A fitted model's guesses (not simulated directly)

Calculations on Sm6Gd2Zn4Ir3Rh9 [Pmm2] with ML-r2SCAN yield a ΔHf of -0.7 eV/atom.
With ML-r2SCAN, we obtain for TmHf2Cr3Si2Ge [Pmmm] a ΔHf of -0.5 eV/atom.
With ML-r2SCAN, we obtain for orthorhombic BiNSeY4 [Cmcm] a ΔHf of -1.3 eV/atom.
With ML-r2SCAN, we obtain for trigonal RuScZn4Zr [P-3m1] a ΔHf of -0.4 eV/atom.